Values estimated by a neural network for possibly hypothetical materials (not calculations).

K2Nb3Br2Cl9O3 (space group P-1) by ML-r²SCAN+rVV10 → E<sub>coh</sub> 4.38 eV atom⁻¹
C<sub>12</sub>H<sub>14</sub>F<sub>2</sub>N<sub>2</sub>O<sub>8</sub> (space group P-1) by ML-r²SCAN+rVV10 → E<sub>coh</sub> 4.79 eV atom⁻¹
Mg<sub>2</sub>Pt<sub>8</sub>As (space group P4/mmm) by ML-r2SCAN meta-GGA → E<sub>coh</sub> 5.24 eV atom⁻¹
MgInGa (space group I4/mmm) by ML-r2SCAN meta-GGA → E<sub>coh</sub> 2.38 eV atom⁻¹